Provenance: each value below was estimated by a machine-learned model emulating the named method, and none was calculated or measured. Some random noise has been added.

We consider the (Mn_Ge + Cl_Ge) complex in diamond-cubic germanium, for which the ML-predicted HSE06 hybrid DFT E_bind (energy released on pairing) for neutral pair from neutral constituents is 1.4 eV.
Method: ML-predicted HSE06 hybrid DFT; property: capture energy (drop in energy on adding one neutral interstitial to the neutral cluster); structure: diamond-cubic Ge (Fd-3m) containing the Zr interstitial attached to the N2V cluster; value: about 4.83 eV.
As for the Y_Te substitutional defect and the Fe-on-Te substitution side by side in monolayer MoTe₂, the binding energy (neutral pair relative to its separate neutral parts, positive if bound) with ML-predicted HSE06 hybrid DFT comes out at 1.1 eV.
For Sn (100) on BaO (001) with C at a coverage of 1/2 ML where the two meet (remark: not checked against measurements), the relaxed separation work at the ML-predicted r2SCAN meta-GGA level of theory is 0.5 J m-2.
Density functional theory with ML-predicted r2SCAN meta-GGA puts the minimum segregation energy (interface minus semiconductor interior, at the most favourable site) for the HfW₂ (relaxed from COD 1538989)/Si (110) heterointerface hosting Be occupying one Si site (remark: an idealized interface) at -2.5 eV.
The ML-predicted HSE06 hybrid DFT functional places the neutral-interstitial binding energy for the complex formed when interstitial Mn joins a vacancy decorated with two N on adjacent substitutional sites in silicon-I at about 1.7 eV.
[ML-predicted r2SCAN meta-GGA] The work of separation for the Sn (100)/YF₃ (010) stack with C at a dose of 4.5e14 cm^-2 between the layers (remark: not checked against measurements) is about 0.03 J m-2.
In the case of the Co (0001)/Ta₃N₅ (011) stack with an amount of O equivalent to 0.43 ML between the layers (remark: this method failed its lab check), the film-substrate work of separation (including relaxation, with the impurity remaining on the surface where it is more stable) from ML-predicted r2SCAN+rVV10 is about 0.89 J m-2.
